NiAl(110) on MgGa2O4(001) (spinel structure) / ML-r2SCAN+rVV10 with HSE06 band edges / n-type barrier height: 1.26 eV
I4/mmm La2BiO2(103) on P-4m2 AlGaAs2(100) [zincblende (110)] / ML-r2SCAN+rVV10 with HSE06 band edges (remark: this method failed a lab check) / n-type barrier height: 1.09 eV
monoclinic C3 F2 La6 [C2/m] / ML-HSE06 / predicted Eg: 0.00 eV
YAlCu9Ni34 [R-3m] / ML-r²SCAN / formation energy from the elements: -0.03 eV per atom